A fitted model's guesses.

ML-hybrid DFT (HSE06) run on InCu3Te8Cl12 (R32) finished: bandgap calculated with spin–orbit coupling (SOC) = 1.8 eV
ML-DFT (r2SCAN) run on lanthanum palladium gold silicide (La2Pd4AuSi3) (P-4m2) finished: bandgap calculated with spin–orbit coupling (SOC) = 0.0 eV
ML-DFT (r2SCAN) run on intermetallic YRuAl (P-62m) finished: bandgap calculated with spin–orbit coupling (SOC) = 0.0 eV
ML-DFT (r2SCAN) run on Tm4C3Al16 (P4/mmm) (remark: 4f levels left out) finished: bandgap calculated with spin–orbit coupling (SOC) = 0.0 eV
ML-hybrid DFT (HSE06) run on ordered Hg0.4Cd0.6Se (I-4m2) finished: bandgap calculated with spin–orbit coupling (SOC) = 0.6 eV
ML-hybrid DFT (HSE06) run on B12H5N5O2Mo6 (P-1) finished: bandgap calculated with spin–orbit coupling (SOC) = 0.6 eV
ML-hybrid DFT (HSE06) run on Ag2SiF6 (P321) finished: bandgap calculated with spin–orbit coupling (SOC) = 4.4 eV
ML-DFT (r2SCAN) run on Zr2Au4Zn3 (Cmce) finished: bandgap calculated with spin–orbit coupling (SOC) = 0.0 eV